Calculated results with some random noise added

compound, space group, system, theory, remark, result
4H-SiC, -, vacancy left by a missing C atom immediately neighbouring Ge substituting for Si, approximate HSE06, -, binding energy (positive if they attract) (Ge_Si(0) + v_C(+2) → Ge_Si–v_C(+2)) 0.22 eV
"Hf0.5Zr0.5O2 in hafnia's polar orthorhombic form, with Hf and Zr in alternate (001) planes", -, La_Zr-W_Hf pair, approximate HSE06, La_Zr–W_Hf(-7) may not be converged; some electrons of La_Zr–W_Hf(-7) may be the host's own; the host may rearrange around La_Zr–W_Hf(-7); some electrons of W_Hf(-6) may be the host's own; W_Hf(-6) may not be converged; the host may rearrange around W_Hf(-6), binding energy (positive if they attract) (Fermi level at the conduction band's bottom) -0.27 eV
wurtzite GaN, P63mc, Fe in place of one Ga atom next to Li in place of one Ga atom, approximate HSE06, -, binding energy (positive if they attract) (Fe_Ga(0) + Li_Ga(-2) → Fe_Ga–Li_Ga(-2)) 0.42 eV
silicon, -, Zn atom occupying a Si site paired with interstitial F, approximate HSE06, -, energy gain upon Zn_Si(0) + F_i(+1) → Zn_Si–F_i(+1) 0.63 eV
rutile SnO2, -, antimony at a tin site paired with a tin vacancy, approximate HSE06, Sb_Sn–v_Sn can rearrange into a lower defect; v_Sn can rearrange into a lower defect, defect-pair binding energy for Sb_Sn(+1) + v_Sn(-3) → Sb_Sn–v_Sn(-2) 1.98 eV
α-Al2O3, -, nearest-neighbor pair of a missing aluminum atom and nitrogen at an oxygen site, approximate HSE06, N_O–v_Al(+2) can rearrange into a lower defect; N_O–v_Al can rearrange into a lower defect; v_Al can rearrange into a lower defect, binding energy of the complex formed via N_O(+2) + v_Al(0) → N_O–v_Al(+2) 5.39 eV
β-Ga2O3, -, F-on-O substitution next to an extra H atom between lattice sites, approximate HSE06, -, neutral binding energy 0.38 eV
alpha-quartz SiO2, -, As occupying one Si site as a nearest neighbour of one C atom in place of a host Si atom, approximate HSE06, -, binding energy (positive if they attract) (between neutral defects) 1.21 eV
C, Fd-3m, P_C substitutional defect next to Si at a site normally held by C, approximate HSE06, the host may rearrange around P_C–Si_C(-3), binding energy for P_C(0) + Si_C(0) + 3 e⁻ → P_C–Si_C(-3) -0.77 eV
α-SnO, P4/nmm, complex of Y replacing a Sn atom and Y replacing a Sn atom, approximate HSE06, -, binding energy for Y_Sn(+1) + Y_Sn(+1) + 2 e⁻ → Y_Sn–Y_Sn(0) 0.84 eV
wurtzite AlN, -, Ca-on-Al substitution paired with the Zn_Al substitutional defect at nearest-neighbour distance, approximate HSE06, -, neutral complex dissociation energy 0.63 eV
polar orthorhombic HfO2, -, substitutional Sr on the Hf site and the Al_Hf substitutional defect side by side, approximate HSE06, the host may rearrange around Al_Hf–Sr_Hf(+3); the host may rearrange around Al_Hf(+1); the host may rearrange around Sr_Hf(+2), binding energy (positive if they attract) (Al_Hf(+1) + Sr_Hf(+2) → Al_Hf–Sr_Hf(+3)) 0.71 eV